ML-r2SCAN meta-GGA predicts that Ag2MnSe3 (Cc) has a Drude plasma energy ħΩ_p of 1.83 eV. ML-r2SCAN meta-GGA predicts that GdAuIn (No. 189) has a Drude plasma energy ħΩ_p of 2.97 eV. ML-r2SCAN meta-GGA predicts that Li₁₅V₂Cu₁₅Pd₃ (No. 1) has a Drude plasma energy ħΩ_p of 2.45 eV. ML-r2SCAN meta-GGA gives BaAgZnO₃ (No. 25) a Drude plasma energy ħΩ_p of 2.49 eV. ML-r2SCAN meta-GGA gives Ba₂RhPt₄Sb₃ (No. 115) a Drude plasma energy ħΩ_p of 3.48 eV. ML-r2SCAN meta-GGA predicts that PtSn3Te6 (R-3) has a Drude plasma energy ħΩ_p of 2.31 eV. ML-r2SCAN meta-GGA predicts that Pd₈Zn₂As (No. 147) has a Drude plasma energy ħΩ_p of 3.71 eV. ML-r2SCAN meta-GGA gives La₂CuRu₁₆ (No. 160) a Drude plasma energy ħΩ_p of 3.02 eV.